Surrogate-model predictions

ML-estimated HSE06 run on BAs [F4̄3m, #216], migration of the Ni(B)–Va(B) pair, zinc-blende, +1 charge state finished: migration barrier = 3.46 eV
ML-r²SCAN run on Si, tungsten hopping between interstitial positions, neutral finished: migration barrier = 1.88 eV